compound  symmetry  method  remark  top zone-centre optical mode [cm^-1]
triclinic MnBi₂S₄O₁₆  No. 2  ML-r2SCAN+U  without LO-TO splitting  1271